{"formula": "monoclinic Cs2Hg3SnF12", "sg": "P21/c, #14", "xc": "ML-r2SCAN", "DOS effective mass md* of the conduction band [mₑ]": 0.55}
{"formula": "tetragonal Na2CdSnS4", "sg": "I-42m, #121", "xc": "ML-r2SCAN", "DOS effective mass md* of the conduction band [mₑ]": 0.31}
{"formula": "tetragonal Sr4NpN5", "sg": "I4, #79", "xc": "ML-r2SCAN", "DOS effective mass md* of the conduction band [mₑ]": 28}
{"formula": "orthorhombic CsYHgSe3", "sg": "Cmcm, #63", "xc": "ML-r²SCAN+rVV10", "DOS effective mass md* of the conduction band [mₑ]": 0.27}
{"formula": "C5H3BrO2", "sg": "P21/c", "xc": "ML-r²SCAN+rVV10", "DOS effective mass md* of the conduction band [mₑ]": 6.1}
{"formula": "orthorhombic B4TiO8", "sg": "Cmmm, #65", "xc": "ML-r²SCAN+U", "DOS effective mass md* of the conduction band [mₑ]": 6.2}
{"formula": "TlNiVBr6", "sg": "C2", "xc": "ML-r²SCAN+U+rVV10", "DOS effective mass md* of the conduction band [mₑ]": 5.3}
{"formula": "rhombohedral LuBi3O6", "sg": "R-3, #148", "xc": "ML-r2SCAN", "DOS effective mass md* of the conduction band [mₑ]": 2.13}
{"formula": "triclinic Rb4AuBi2", "sg": "P-1, #2", "xc": "ML-r²SCAN+rVV10", "DOS effective mass md* of the conduction band [mₑ]": 0.29}
{"formula": "hexagonal RaLa12O19", "sg": "P63/mmc, #194", "xc": "ML-r²SCAN+U", "DOS effective mass md* of the conduction band [mₑ]": 0.75}
{"formula": "trigonal RbScCaCl6", "sg": "P-31c, #163", "xc": "ML-r²SCAN+rVV10", "DOS effective mass md* of the conduction band [mₑ]": 29}
{"formula": "orthorhombic BeV2O6", "sg": "Pbcn, #60", "xc": "ML-r2SCAN", "DOS effective mass md* of the conduction band [mₑ]": 5.5}